Estimated by a model fitted to DFT

FePd(101) deposited on LaS(100)
functional: ML-predicted r2SCAN+rVV10
interfacial work of separation: 1.92 J m-2

TiSi2(010) [Fddd] deposited on BaPdS2(010)
functional: ML-predicted r2SCAN+rVV10
remark: this method failed a lab check: work of separation
interfacial work of separation: 1.33 J m-2

R-3m YOF(01-12) on P-6m2 GaSe(0001)
functional: ML-predicted r2SCAN+rVV10
interfacial work of separation: 0.42 J m-2

Fe3Al2Si4(010) deposited on MgAg(100)
functional: ML-predicted r2SCAN+rVV10
interfacial work of separation: 2.37 J m-2